Machine-learning estimates for possibly hypothetical materials (not first-principles results)

At the ML-r2SCAN+rVV10 level, a (111) slab of S6 Sc1 Y3 (space group Ia-3) shows an E_vac − E_VBM of 6.06 eV.
At the ML-r2SCAN meta-GGA level, La16Al9Zn3Pd2 (space group R3m) shows a bare plasma frequency ωpl of 1.44 eV.
At the ML-r2SCAN+rVV10 level, a (100) slab of Li1 Rb2 S4 V1 (space group Fddd) shows a surface energy per unit area of 0.27 J m-2.
According to ML-r2SCAN meta-GGA, a dilute solid solution of copper in fcc Rh has an impurity solution energy relative to its pure element of 0.30 eV.
At the ML model of a dielectric-dependent hybrid+SOC level, the β-Al1.5In0.5O3/β-Al1.25In0.25Ga0.5O3 interface on β-Ga2O3(010) (remark: this method failed a lab check) shows a barrier height for electrons going from β-Al1.5In0.5O3 to β-Al1.25In0.25Ga0.5O3 of -0.06 eV.
At the ML-r2SCAN+rVV10 level, Fm-3m Pd(100) on F-43m HfPdSn(100) (remark: this method failed a lab check) shows a work of interfacial separation of 3.86 J m-2.
At the ML-r2SCAN+rVV10 level, a-Al0.85Bi0.09Si0.06O1.53 (remark: a learned potential made the glass) shows a ΔE_form of -3.05 eV/atom.
According to ML-r2SCAN meta-GGA, Ag1 B1 O14 S4 (space group P21/c) has an incompressibility of 21.0 GPa.